crystal  symmetry  method  hole mass [m_e]
rhombohedral C4H12BaN2O6  #167  ML-r2SCAN+rVV10  5.7